| Compound | Method | Remark | Conduction band discontinuity ΔEc (positive if higher in the second layer) [eV] |
|---|---|---|---|
| Ga0.25Al0.75As/In0.4375Ga0.5625As0.75Sb0.25 heterostructure, pseudomorphic on AlAs0.3125Sb0.6875(110) | ML-HSE06 + SOC | this method failed a lab check | -0.52 |